Na4Ag2VPS8 (P1) by ML-r2SCAN → calculated density 2.93 g/cm³
Li3TlBr6 (R-3) by ML-r2SCAN → calculated density 4.48 g/cm³